Machine-learning estimates, not calculations

estimated r²SCAN+rVV10 run on cubic ZrN(100) deposited on B2 YAg(100) finished: work per unit area to separate the interface into two free surfaces = 2.21 J m⁻²
estimated r²SCAN+rVV10 run on FeB-type ZrGe(001) deposited on cubic BAs(111)A (remark: this method failed a lab check: work of separation) finished: work per unit area to separate the interface into two free surfaces = 1.94 J m⁻²
estimated r²SCAN+rVV10 run on bcc W(100) deposited on trigonal AgScSe₂(101̄0) (remark: this method failed a lab check: work of separation) finished: work per unit area to separate the interface into two free surfaces = 2.64 J m⁻²
estimated r²SCAN+rVV10 run on palmierite-type Ba₃V₂O₈(0001) deposited on orthorhombic SiS₂(100) finished: work per unit area to separate the interface into two free surfaces = 0.17 J m⁻²
estimated r²SCAN+rVV10 run on β′-TaRu(101) deposited on hexagonal MoTe₂(0001) (remark: this method failed a lab check: work of separation) finished: work per unit area to separate the interface into two free surfaces = 1.28 J m⁻²
estimated r²SCAN+rVV10 run on cubic Ir(110) deposited on Pu2C3-type Y₂C₃(110) finished: work per unit area to separate the interface into two free surfaces = 4.22 J m⁻²
estimated r²SCAN+rVV10 run on monoclinic Nb₆C₅(111̄) deposited on hexagonal Mg(0001) finished: work per unit area to separate the interface into two free surfaces = 2.58 J m⁻²
estimated r²SCAN+rVV10 run on interface between Tl(0001) and B-type pentoxide-type Nb₂O₅(100) (remark: this method failed a lab check: a work of adhesion's change between two substrates) finished: reversible work per unit area to separate the interface into two free surfaces = 0.55 J m⁻²
estimated r²SCAN+rVV10 run on interface between TiAl(101) and C(001) (diamond type) (remark: this method failed its lab check) finished: reversible work per unit area to separate the interface into two free surfaces = 3.94 J m⁻²
estimated r²SCAN+rVV10 run on SiO₂(001) [P4₁2₁2] deposited on cubic SrSe(100) finished: work per unit area to separate the interface into two free surfaces = 1.07 J m⁻²
estimated r²SCAN+rVV10 run on orthorhombic Pd₃S(111) deposited on tetragonal MoSi₂(101) finished: work per unit area to separate the interface into two free surfaces = 3.73 J m⁻²
estimated r²SCAN+rVV10 run on cubic AcH₂(110) deposited on ferroelectric orthorhombic ZrO₂(110) (remark: this method failed a lab check: work of separation) finished: work per unit area to separate the interface into two free surfaces = 1.47 J m⁻²
estimated r²SCAN+rVV10 run on hexagonal Mg(0001) deposited on cubic Pd₃Sn(100) finished: work per unit area to separate the interface into two free surfaces = 3.45 J m⁻²
estimated r²SCAN+rVV10 run on hexagonal C(0001) deposited on monoclinic MgV₂O₆(001) (remark: this method failed a lab check: work of separation) finished: work per unit area to separate the interface into two free surfaces = 0.27 J m⁻²
estimated r²SCAN+rVV10 run on P63/mmc V2AlC(0001) on P4/mbm V3B2(100) finished: work per unit area to separate the interface into two free surfaces = 5.29 J m⁻²
estimated r²SCAN+rVV10 run on tetragonal CoPt(001) deposited on cubic YSe(100) finished: work per unit area to separate the interface into two free surfaces = 2.34 J m⁻²